Surrogate-model predictions

ML-HSE run on monoclinic HfO2 (P21/c), S on O's site next to Y on Hf's site (remark: shallow levels aren't counted) finished: E(3+/+) - E_VBM = 1.7 eV
ML-estimated HSE run on Ge, defect pair of a substitutional P impurity and a substitutional Te impurity finished: E_bind (energy released on pairing) for P_Ge• + Te_Ge•• + 2 e⁻ ⇌ (P_Ge-Te_Ge)• = 0.33 eV
surrogate HSE run on β-Ga2O3, defect pair of Be replacing Ga and P replacing O finished: E_bind (energy released on pairing) for Be_Ga′ + P_O••••• ⇌ (Be_Ga-P_O)•••• = 3.37 eV
ML-HSE run on monoclinic HfZrO4 (Pc, no. 7), defect pair of Be replacing Hf and the Zr vacancy, compositionally ordered alloy finished: E_bind (energy released on pairing) for neutral pair from neutral constituents = 1.71 eV
ML-r²SCAN run on TiO2 (P42/mnm), As migration by the vacancy mechanism, rutile, on O's site, paired with a vacancy of O, charge -1 finished: migration barrier = 2.67 eV
ML-estimated HSE run on AlN, Fe hopping between interstitial positions, q=+3 finished: migration barrier = 2.11 eV
ML-estimated HSE run on tungstenite (WS2) (P6_3/mmc, no. 194), defect pair of Ca replacing W and Ti replacing W finished: E_bind (energy released on pairing) for p-type limit, EF = Ev = 0.86 eV
estimated HSE run on α-Al2O3 (R-3c, no. 167), defect pair of the Al vacancy and interstitial Ni (remark: shallow levels aren't counted) finished: E(3+/2+) - E_VBM = 0.03 eV
ML-estimated HSE run on SiO2 (P3221), Ga migration by the interstitial mechanism, α-quartz, charge +1 finished: migration barrier = 0.28 eV
ML-estimated HSE run on rhombohedral YOF (R-3m, no. 166), Ti hopping between interstitial positions, q=+3 finished: migration barrier = 2.05 eV
ML-HSE run on CdTe, defect pair of I replacing Te and interstitial H finished: E_bind (energy released on pairing) for I_Te• + H_i′ ⇌ (I_Te-H_i)× = 0.7 eV
surrogate HSE run on monoclinic ZrO2, defect pair of F replacing O and W replacing Zr finished: E_bind (energy released on pairing) for F_O• + W_Zr•• ⇌ (F_O-W_Zr)••• = -0.38 eV
ML-HSE run on beta-Si3N4, defect pair of C replacing N and Sc replacing Si finished: E_bind (energy released on pairing) for C_N× + Sc_Si′ ⇌ (C_N-Sc_Si)′ = -0.3 eV
ML-HSE run on ZrSiO4 (I41/amd), Al on Si's site next to Nb on Si's site finished: E_bind (energy released on pairing) for Al_Si′ + Nb_Si′ ⇌ (Al_Si-Nb_Si)′′ = -0.17 eV
ML-predicted r²SCAN run on WC-type TaN (P-6m2, no. 187), N-vacancy-assisted migration of N-site Si finished: migration barrier = 5.24 eV
ML-HSE run on hafnon (HfSiO4), defect pair of W replacing Si and interstitial H (remark: shallow levels aren't counted) finished: E_CBM - E(3+/+) = 4.15 eV
ML-HSE run on wurtzite GaN (P63mc), La on Ga's site next to Zr on Ga's site finished: E_bind (energy released on pairing) for neutral pair from neutral constituents = 0.11 eV
ML-predicted r²SCAN run on InP, P-vacancy-assisted migration of P-site C, q=+2 finished: migration barrier = 2.24 eV
ML-predicted HSE run on cubic Cu2O (Pn-3m, no. 224), defect pair of Na replacing Cu and Sn replacing Cu finished: E_bind (energy released on pairing) for Na_Cu× + Sn_Cu• ⇌ (Na_Cu-Sn_Cu)• = 0.18 eV
surrogate HSE run on MgO, defect pair of F replacing O and interstitial Mn (remark: shallow levels aren't counted) finished: E_CBM - E(+/0) = 1.19 eV
ML-HSE run on tetragonal SrTiO3 (I4/mcm), C on O's site next to interstitial Cl finished: E_bind (energy released on pairing) for n-type limit, EF = Ec = 0.03 eV
estimated HSE run on 2H-WSe2 (P6_3/mmc, no. 194), defect pair of Mg replacing W and the Se vacancy finished: E_bind (energy released on pairing) for Mg_W′′ + V_Se× ⇌ (Mg_W-V_Se)′′ = 0.63 eV
ML-predicted HSE run on In2O3 (Ia-3), N migration by the interstitial mechanism, bixbyite, charge -1 finished: migration barrier = 2.03 eV
estimated HSE run on GaSb, defect pair of N replacing Sb and Si replacing Ga (remark: shallow levels aren't counted) finished: E(+/−) - E_VBM = 0.59 eV